Neural-network predictions for possibly hypothetical materials (not simulated directly)

compound	functional	remark	energy of formation from the elements [eV/atom]
amorphous Ga22Te47S31	ML-r2SCAN+rVV10	a learned potential made the glass	-0.29
melt-quenched amorphous Si0.653C0.105N0.242:H (5 at.% H, mass density 2.494 g cm⁻³)	ML-r2SCAN+rVV10	a learned potential made the glass	-0.23